According to ML-r2SCAN+rVV10, SrSc4Pt5 (R-3m) has an unscreened plasma frequency of 4.78 eV.

At the ML-DFT (r2SCAN) level, CeSc18Cu4Ag15Bi4P2 (P1) shows an unscreened plasma frequency of 1.75 eV.